Surrogate-model predictions

compound & space group & case & theory & result \\
\hline
AlN & - & Te_N–V_N complex in charge state +4, wurtzite & ML-estimated HSE06 & migration energy 3.54 eV \\
Si & Fd-3m & migration of interstitial Cd, diamond-cubic, charge +2 & ML-predicted r2SCAN & migration barrier 0.53 eV \\
wurtzite ZnO & - & interstitial Ga [+1] & surrogate r2SCAN & kinetic barrier to long-range diffusion 0.74 eV \\
orthorhombic Si2N2O & - & S_N bound to a nearest-neighbour N vacancy carrying total charge -2 & surrogate HSE06 & hopping barrier for long-range diffusion 5 eV \\